1. Th4Zr12Ti5N10(001) [Cmce]: ML-RPBE ΔE_C (RPBE) 1.26 eV